Surrogate-model predictions

Task: estimate the ML-estimated HSE06 result for Sb substituting for C in the first coordination shell of one B atom in place of a host Si atom in 4H-SiC in P63mc.
Answer: pair binding energy at total charge +2 2.38 eV

Q: What does ML-predicted HSE06 give for interstitial Ni beside S on the O site in monoclinic HfO2?
A: The energy released by the reaction S_O(+6) + Ni_i(+2) → S_O–Ni_i(+8) is -2.1 eV.